Machine-learning estimates, not calculations

## diamond-cubic germanium [No. 227], F_{i}-Mn_{i} pair
estimated DFT-HSE06 results
binding energy E_b (isolated defects minus complex) for F_{i}^- + Mn_{i}^2+ -> (F_{i}-Mn_{i})^+: 0.94 eV

## bixbyite indium oxide [No. 206], V_{O}-Fe_{i} pair
ML-DFT-HSE06 results
binding energy E_b (isolated defects minus complex) for E_F at midgap: -1.03 eV

## magnesium oxide [No. 225], Ba_{Mg}-F_{i} pair
surrogate DFT-HSE06 results
binding energy E_b (isolated defects minus complex) for E_F at the VBM: 0.48 eV

## zinc-blende gallium phosphide [No. 216], La_{Ga}-V_{Ga} pair
surrogate DFT-HSE06 results
remark: shallow levels aren't counted
ε(0/−) − E_v: 0.57 eV

## wurtzite aluminum nitride [No. 186], Sn_{Al}-Y_{Al} pair
ML-estimated DFT-HSE06 results
binding energy E_b (isolated defects minus complex) for neutral pair from neutral constituents: 0.18 eV

## corundum alumina, W–vacancy pair moving on the Al sublattice, doubly negative
estimated DFT-HSE06 results
migration barrier: 2.9 eV

## diamond cubic silicon, Co_{i}-Fe_{i} pair
ML-estimated DFT-HSE06 results
binding energy E_b (isolated defects minus complex) for E_F at midgap: 0.12 eV

## HfZrO4 [Pc], B on Hf's site next to S on O's site, an ordered alloy
ML-DFT-HSE06 results
binding energy E_b (isolated defects minus complex) for B_{Hf}^- + S_{O}^4+ -> (B_{Hf}-S_{O})^3+: 4.22 eV

## wurtzite gallium nitride, As–vacancy pair moving on the N sublattice, triply positive
surrogate DFT-r2SCAN results
migration barrier: 3.34 eV

## rhombohedral lanthanum aluminate [No. 167], Re_{La}-Zr_{Al} pair
estimated DFT-HSE06 results
binding energy E_b (isolated defects minus complex) for Re_{La}^3+ + Zr_{Al}^+ -> (Re_{La}-Zr_{Al})^4+: -0.14 eV

## zinc-blende boron arsenide, La–vacancy pair moving on the B sublattice, triply negative
ML-predicted DFT-r2SCAN results
migration barrier: 3.93 eV

## tetragonal zirconia, C interstitial migration, net charge +4
ML-DFT-HSE06 results
migration barrier: 1.59 eV

## HfSiO4 [I41/amd], Fe on Si's site next to Sn on Si's site
ML-predicted DFT-HSE06 results
binding energy E_b (isolated defects minus complex) for E_F at midgap: 0 eV

## IGZO [No. 10], La_{Ga}-Mg_{Ga} pair, ordered mixed crystal
ML-estimated DFT-HSE06 results
remark: shallow levels aren't counted
ε(+/0) − E_v: 0.39 eV

## rutile SnO2 [P42/mnm], As on Sn's site next to Be on Sn's site
ML-estimated DFT-HSE06 results
binding energy E_b (isolated defects minus complex) for As_{Sn}^+ + Be_{Sn}^2- -> (As_{Sn}-Be_{Sn})^-: 1.06 eV

## C-type yttrium oxide, Na_{Y}-S_{O} pair
ML-DFT-HSE06 results
binding energy E_b (isolated defects minus complex) for Na_{Y}^0 + S_{O}^2+ -> (Na_{Y}-S_{O})^2+: 3.81 eV